Estimates, from a fitted model

Columns: ML-estimated band gap [electronvolts]; ML-estimated Debye temperature [K]; ML-estimated bulk modulus [GPa]; ML-estimated shear modulus [GPa]
Gd4Ti(SO)4 | 1.1, 326, 97, 47.7
Na2FeGe3Se8 | 1.9, 179, 24.0, 11.0
Cd12Ge17(Bi4O29)2 | 3.3, 326, 92, 36.6
Ge2O4Te | 3.6, 316, 44.0, 29.9
Sr2PrCu2TlO7 | 1.4, 363, 104, 58
VNa(IO4)2 | 2.5, 280, 34.5, 21.3
LiTi3CrS7 | 0.30, 390, 69, 38.4
Na2CuGeS3 | 2.4, 273, 33.6, 15.4
Ba2MnZnO4 (P2/m, monoclinic) | 2.6, 312, 89, 38.4
InHg4P0.7Br5.3 | 2.4, 112, 20.4, 7.6
MnPd3O4 | 0.70, 359, 182, 51
Li3WBrO4 | 4.9, 301, 38.1, 22.1
ScSeI | 2.2, 188, 23.6, 16.1
GaAs0.26P0.74 | 2.1, 411, 82, 53
Mg0.5In2.1825Al0.0675Ag0.25Te4 | 0.9, 164, 29.1, 13.4
BiOBr0.16I0.84 | 1.7, 149, 38.1, 19.7
Cs3AsMo3O13 | 3.3, 232, 31.3, 14.8
Lu2ZnNiO5 (Pna21, orthorhombic) | 3.2, 387, 164, 73
Ba2MgAs2 | 1.2, 214, 37.1, 20.9
Tl2Sn(TeSe3)2 | 1.1, 146, 23.4, 12.1
Mg0.2Cd0.8Te | 1.8, 161, 40.0, 13.4
Sr4O3 | 1.1, 269, 53, 18.3
In2Ag2SnSe6 (Cc, monoclinic) | 1.3, 168, 31.8, 14.3
ErCuSnSe3 | 1.1, 213, 48.4, 25.1
Cs2Sr3Te3Se4 | 1.4, 169, 26.9, 14.7
CaPbS3 | 1.6, 228, 46.4, 21.8
Fe2BP3O10.2F1.8 | 3.6, 502, 71, 40.7
CuSbSCl2 | 1.7, 228, 35.3, 17.4
Ca4Bi1.9B0.1O9 | 2.8, 386, 112, 48.4
SrEr0.06Bi0.94O3 | 1.6, 347, 117, 50
BaCu2SnTe4 | 0.8, 184, 33.5, 17.4
La2CoIr0.3Ti0.7O6 (P21/c, monoclinic) | 0.77, 404, 157, 64